{"formula": "amorphous 63ZrO2·27.4Al2O3·9.6Ta2O5", "xc": "ML-r2SCAN+rVV10", "remark": "a learned potential made the glass", "density [g/cm^3]": 5.23}
{"formula": "amorphous La0.42Hf0.35Al0.23O1.68", "xc": "ML-r2SCAN+rVV10", "remark": "a learned potential made the glass", "density [g/cm^3]": 6.78}
{"formula": "amorphous Hf0.42Al0.39La0.19O1.71", "xc": "ML-r2SCAN+rVV10", "remark": "a learned potential made the glass", "density [g/cm^3]": 6.73}
{"formula": "amorphous 58.2SnO2·9.9Al2O3·16.5HfO2·15.4ZnO", "xc": "ML-r2SCAN+rVV10", "remark": "a learned potential made the glass", "density [g/cm^3]": 6.52}
{"formula": "Fe0.6Ta0.18Mn0.17Mo0.05 glass", "xc": "ML-r²SCAN", "remark": "a learned potential made the glass", "density [g/cm^3]": 9.97}
{"formula": "amorphous Si0.5Mg0.34Ba0.16O1.5", "xc": "ML-r2SCAN+rVV10", "remark": "a learned potential made the glass", "density [g/cm^3]": 3.27}
{"formula": "amorphous Al0.73P0.27O1.77", "xc": "ML-r2SCAN+rVV10", "remark": "a learned potential made the glass", "density [g/cm^3]": 2.85}
{"formula": "amorphous tungsten scandium oxynitride (Sc/(W+Sc) = 0.08, N/(N+O) = 0.25)", "xc": "ML-r2SCAN+rVV10", "remark": "a learned potential made the glass", "density [g/cm^3]": 6.59}